Estimates, from a fitted model

Table. ML-estimated energy gap [eV].
CuGa0.41In0.59Se2: 1.2
NaNbS3: 1.4
Al3CoO6: 3.5
Yb1.22Fe0.78O3 (space group Ia-3, No. 206): 3.2
Ca8N10Ta2Ti: 2.5
GaMo4Se0.08S7.92: 0.63
MgGa0.9In0.1AlTe4: 1.9
CaGeN2: 3.7